Machine-learning estimates for possibly hypothetical materials:

Task: estimate the ML-r2SCAN result for O8Sr2Zr3 (space group C2/m) (300 K).
Answer: median lifetime (heat carriers) 15.2 ps